ML-HSE06 hybrid DFT gives rhombohedral Ca₂₄PaV₁₅O₆₄ [#160] an estimated bandgap energy of 4.71 eV. ML-r2SCAN meta-GGA predicts that a (101) slab of monoclinic Sr₃Tb₄Al₄O₁₅ [#14] has a γ_surf of 1.40 J m-2.